Estimated by a model fitted to DFT

crystal; space group; case; theory; remark; result
rhombohedral LaAlO3; -; Sn-on-Al substitution immediately neighbouring the Hf_Al substitutional defect; estimated HSE06; shallow levels aren't counted; distance of the +2/+1 level below the conduction band 0.57 eV
hexagonal La2O3; P-3m1; Sn_La-Ti_La complex; ML-estimated HSE06; shallow levels aren't counted; depth of the -1/-2 level below the CBM 0.76 eV
bixbyite Sc2O3; -; S on O's site next to interstitial Co; ML-predicted HSE06; shallow levels aren't counted; transition level below conduction band (+1/0) 1 eV
c-In2O3; -; Nb at an In site next to a Cu atom at an interstitial site; ML-predicted HSE06; shallow levels aren't counted; depth of the +3/+2 level below the CBM 0.17 eV